Estimates, from a fitted model

compound | ML-estimated optical refractive index
Br₁₃CsSe₃ is 2.35
BaCa₂F₆ is 1.45
Na3MnNbCO7 is 1.77
B₀.₉₆Al₀.₀₄ is 2.82
K₀.₀₆Na₀.₉₄AsF₆ is 1.32
sodium dititanate (Na₂Ti₂O₅) is 1.89
F₁₄Hf₂O₉S₃Zn₆ is 1.60
Cl₂Cs₆HgN₂ is 2.04
CuH4NF3 is 1.52
Br₁₂Co₂K₅O₂₄Y is 1.84
BaZrI3F15 is 1.55
F₁₃H₁₂IrMn₃P₃ is 1.51
As₂O₇Pt is 2.12
HIrO₂ is 2.62
Mg0.056Hf0.056Al0.888N0.94P0.06 is 2.21
Ga₅HO₈Sr is 1.80